amorphous Fe80B15Co5
functional: ML-r2SCAN
remark: a learned potential made the glass
formation energy: 0.06 eV/atom

amorphous Al66Zr20Hf8Y6 oxynitride with 22% N
functional: ML-r²SCAN+rVV10
remark: a learned potential made the glass
formation energy: -2.92 eV/atom

melt-quenched amorphous S₅₄Si₂₄Se₂₂
functional: ML-r²SCAN+rVV10
remark: a learned potential made the glass
formation energy: -0.41 eV/atom

melt-quenched amorphous TiO₂-HfO₂ (molar ratio 71:29)
functional: ML-r²SCAN+rVV10
remark: a learned potential made the glass
formation energy: -3.43 eV/atom

melt-quenched amorphous SiO₂–TiO₂–P₂O₅ (63.4 mol% SiO₂, 27.3 mol% TiO₂, 9.3 mol% P₂O₅)
functional: ML-r²SCAN+rVV10
remark: a learned potential made the glass
formation energy: -2.92 eV/atom

melt-quenched amorphous Nb₂O₅–SiO₂–Ta₂O₅–Bi₂O₃ (29.3 mol% Nb₂O₅, 37.4 mol% SiO₂, 17.1 mol% Ta₂O₅, 16.3 mol% Bi₂O₃)
functional: ML-r²SCAN+rVV10
remark: a learned potential made the glass
formation energy: -2.69 eV/atom

melt-quenched amorphous Sr₀.₃₉Al₀.₃₈Sn₀.₂₃O₀.₆₂N₀.₅₃
functional: ML-r²SCAN+rVV10
remark: a learned potential made the glass
formation energy: -1.99 eV/atom

melt-quenched amorphous Se₈₅Ta₁₅
functional: ML-r²SCAN+rVV10
remark: a learned potential made the glass
formation energy: -0.28 eV/atom

melt-quenched amorphous SiO₂–B₂O₃–Na₂O–ZrO₂ (50.7 mol% SiO₂, 25.4 mol% B₂O₃, 15.5 mol% Na₂O, 8.5 mol% ZrO₂)
functional: ML-r²SCAN+rVV10
remark: a learned potential made the glass
formation energy: -2.75 eV/atom

amorphous Al90Nb10 oxide
functional: ML-r²SCAN+rVV10
remark: a learned potential made the glass
formation energy: -3.18 eV/atom

melt-quenched amorphous Se₆₅Sb₃₀S₅
functional: ML-r²SCAN+rVV10
remark: a learned potential made the glass
formation energy: -0.11 eV/atom

melt-quenched amorphous B₀.₆₁Ca₀.₃₉O₀.₇₉N₀.₃₄
functional: ML-r²SCAN+rVV10
remark: a learned potential made the glass
formation energy: -2.36 eV/atom

melt-quenched amorphous P₂O₅–HfO₂–ZnO (49.3 mol% P₂O₅, 37.3 mol% HfO₂, 13.4 mol% ZnO)
functional: ML-r²SCAN+rVV10
remark: a learned potential made the glass
formation energy: -2.69 eV/atom

amorphous W89Zn11 oxide
functional: ML-r²SCAN+rVV10
remark: a learned potential made the glass
formation energy: -2.20 eV/atom

melt-quenched amorphous Se₄₄Te₄₃Ge₁₃
functional: ML-r²SCAN+rVV10
remark: a learned potential made the glass
formation energy: 0.00 eV/atom

melt-quenched amorphous C₃₅Ti₃₄H₃₁ (mass density 1.793 g cm⁻³)
functional: ML-r²SCAN+rVV10
remark: a learned potential made the glass
formation energy: -0.41 eV/atom

amorphous Zn86La7P7 oxide
functional: ML-r²SCAN+rVV10
remark: a learned potential made the glass
formation energy: -1.86 eV/atom

melt-quenched amorphous Al₀.₄₄Zr₀.₃₂Hf₀.₂La₀.₀₄O₀.₇₇N₀.₆₆
functional: ML-r²SCAN+rVV10
remark: a learned potential made the glass
formation energy: -2.54 eV/atom

melt-quenched amorphous Al₀.₆₈Si₀.₂₅Hf₀.₀₇O₁.₂₇N₀.₂₆
functional: ML-r²SCAN+rVV10
remark: a learned potential made the glass
formation energy: -2.82 eV/atom

melt-quenched amorphous B₂O₃–Li₂O–SiO₂ (67.3 mol% B₂O₃, 14.5 mol% Li₂O, 18.2 mol% SiO₂)
functional: ML-r²SCAN+rVV10
remark: a learned potential made the glass
formation energy: -2.58 eV/atom

melt-quenched amorphous Sb₄₁Te₃₀As₁₅Si₁₄
functional: ML-r²SCAN+rVV10
remark: a learned potential made the glass
formation energy: 0.08 eV/atom

melt-quenched amorphous ZnO-MgO (molar ratio 61:39)
functional: ML-r²SCAN+rVV10
remark: a learned potential made the glass
formation energy: -2.01 eV/atom

melt-quenched amorphous S₈₂Ti₁₁Te₇
functional: ML-r²SCAN+rVV10
remark: a learned potential made the glass
formation energy: -0.22 eV/atom

a-Fe₇₃P₁₄Ni₉W₄
functional: ML-r2SCAN
remark: a learned potential made the glass
formation energy: -0.02 eV/atom